# A fitted model's guesses for materials that may not exist (not simulated directly)

* C5MoZr4 (R-3m): ML-r²SCAN shear modulus of elasticity 181 GPa